# Approximate values from a learned model (not simulated directly)

At the ML-HSE06 with spin-orbit coupling where it matters, over all directions level, MgHg4Se5 (I-4) shows a mean electron mass of 0.056 electron masses.

At the ML-r2SCAN meta-GGA level, SrZr(BO3)2 (Pm) shows a mean electron mass of 2.04 electron masses.

According to ML-r²SCAN+rVV10, Ca₂CuO₂I₂ (I4/mmm) has a mean electron mass of 1.13 electron masses.

At the ML-r²SCAN+rVV10 level, La₂AtBr₅ (Pm) shows a mean electron mass of 26.3 electron masses.

At the ML-r²SCAN+rVV10 level, Ga2Te5 (Cc) shows a mean electron mass of 0.36 electron masses.

At the ML-r²SCAN+rVV10 level, Li₂Pb(OH)₆ (R3̄) shows a mean electron mass of 0.58 electron masses.

At the ML-r2SCAN meta-GGA level, neodymium oxide fluoride (R3̄m) shows a mean electron mass of 1.48 electron masses.

According to ML-r²SCAN+rVV10, MgBPH₆Cl₃ (Pm) has a mean electron mass of 0.86 electron masses.